Estimates for ideal, clean interfaces

## Fm-3m YSe(100) on Fm-3m MgO(100)
estimated r²SCAN+rVV10 results
remark: this method failed a lab check: work of separation
ideal work of separation: 0.4 J/m2

## film of bcc Cr (111) on fcc Cu (100)
estimated r²SCAN+rVV10 results
ideal work of separation: 3.2 J/m2

## Li (110)/antifluorite-type Na$_2$O (110)
estimated r²SCAN+rVV10 results
remark: this method failed a lab check: a work of adhesion's change between two substrates
ideal work of separation: 1.04 J/m2

## film of tetragonal TiAl (001) on orthorhombic LaInO$_3$ (110)
estimated r²SCAN+rVV10 results
remark: this method failed a lab check: work of separation
ideal work of separation: 3.45 J/m2

## film of body-centered cubic W (100) on orthorhombic RbO (011)
estimated r²SCAN+rVV10 results
remark: this method failed a lab check: work of separation
ideal work of separation: 0.46 J/m2

## film of face-centered cubic Pd (111) on orthorhombic MoP$_2$ (010)
estimated r²SCAN+rVV10 results
ideal work of separation: 3.09 J/m2

## film of orthorhombic ScAlN$_2$ (110) [wurtzite (10-10)] on rhombohedral NaInSe$_2$ (10-14)
estimated r²SCAN+rVV10 results
ideal work of separation: 0.83 J/m2

## film of tetragonal PbTiO$_3$ (100) on orthorhombic Ag$_5$SbS$_4$ (010)
estimated r²SCAN+rVV10 results
ideal work of separation: 0.62 J/m2

## film of tetragonal Nb$_5$Se$_4$ (100) on tetragonal PtS (001)
estimated r²SCAN+rVV10 results
remark: this method failed a lab check: work of separation
ideal work of separation: 1.11 J/m2

## film of tetragonal Ta$_2$Si (112) on cubic SrPd$_2$ (111)
estimated r²SCAN+rVV10 results
ideal work of separation: 2.68 J/m2

## film of monoclinic Ta$_2$Te$_3$ (20-1) on rhombohedral CdCN$_2$ (01-12)
estimated r²SCAN+rVV10 results
remark: this method failed a lab check: work of separation
ideal work of separation: 0.37 J/m2

## film of cubic SrMg (111) on α-V$_3$S (101)
estimated r²SCAN+rVV10 results
ideal work of separation: 1.98 J/m2

## P42/mnm TaO2(110) on I-42d ZnGeP2(110)
estimated r²SCAN+rVV10 results
remark: this method failed a lab check: work of separation
ideal work of separation: 1.04 J/m2

## Pna21 ZnCl2(110) on Pnma YCuS2(100)
estimated r²SCAN+rVV10 results
ideal work of separation: 0.68 J/m2

## film of tetragonal TaP (103) on hexagonal BN (0001)
estimated r²SCAN+rVV10 results
remark: this method failed a lab check: work of separation
ideal work of separation: 0.35 J/m2

## Pm-3m CoGa(110) on Fm-3m Rb2PtCl6(110)
estimated r²SCAN+rVV10 results
remark: this method failed a lab check: work of separation
ideal work of separation: 0.52 J/m2